A fitted model's guesses for possibly hypothetical materials.

ML-r²SCAN+rVV10 predicts that orthorhombic PtSi(011) grown on cubic ScSe(100) (remark: this method failed a lab check) has an interface separation energy of 1.6 J/m2.
ML-r²SCAN+rVV10 gives hexagonal Ta5N6(0001) grown on tetragonal Ir3Si(110) (remark: this method failed a lab check) an interface separation energy of 4.4 J/m2.
ML-r²SCAN+rVV10 gives Pm-3m NdHg(110) on Imma MgB7(001) (remark: this method failed a lab check) an interface separation energy of 2.4 J/m2.
ML-r²SCAN+rVV10 predicts that tetragonal NaMgAs(001) grown on cubic PbTe(110) (remark: this method failed a lab check) has an interface separation energy of 0.4 J/m2.
ML-r²SCAN+rVV10 gives antifluorite Na2O(111) grown on perovskite GdScO3(100) (remark: this method failed a lab check) an interface separation energy of 0.8 J/m2.
ML-r²SCAN+rVV10 gives bcc Na(110) grown on hexagonal MoSe2(0001) (remark: this method failed a lab check) an interface separation energy of 0.6 J/m2.
ML-r²SCAN+rVV10 predicts that P63mc InN(11-20) on R-3 ZnTiO3(10-14) (remark: this method failed a lab check) has an interface separation energy of 1.4 J/m2.
ML-r²SCAN+rVV10 predicts that Pnma PdSi(111) on Fm-3m CaO(100), fit 2 (remark: this method failed a lab check) has an interface separation energy of 1.2 J/m2.